Machine-learning estimates, not calculations

Task: estimate the ML-r2SCAN+rVV10 result for CoPt (101) with a TaAs (101) overlayer.
Answer: work of separation (WoS) 3.21 J/m2

Task: estimate the ML-r2SCAN+rVV10 result for LaZn (110) with a TiSi₂ (021) [Cmcm] overlayer.
Answer: work of separation (WoS) 2.53 J/m2

Task: estimate the ML-r2SCAN+rVV10 result for PdSe₂ (001) with a Pt₂Si (112) overlayer (remark: this method failed a lab check: work of separation).
Answer: work of separation (WoS) 1.07 J/m2

Q: What does ML-r2SCAN+rVV10 give for Pr₂O₂Se (0001) with a Zr₅Si₃ (0001) overlayer (remark: this method failed a lab check: work of separation)?
A: The work of separation (WoS) is 1.85 J/m2.

Task: estimate the ML-r2SCAN+rVV10 result for CuPd (110)/baddeleyite-structured HfO₂ (001) (remark: this method failed a lab check: a work of adhesion's change between two substrates).
Answer: interfacial cleavage energy 1.4 J/m2

Task: estimate the ML-r2SCAN+rVV10 result for Na (110) with a NbAs (101) overlayer.
Answer: work of separation (WoS) 1.55 J/m2

Task: estimate the ML-r2SCAN+rVV10 result for Fm-3m CrN(100) on P4/nmm LaSF(001).
Answer: work of separation (WoS) 0.77 J/m2

Task: estimate the ML-r2SCAN+rVV10 result for LaS (100) with a ZrTe₃ (001) overlayer.
Answer: work of separation (WoS) 1.37 J/m2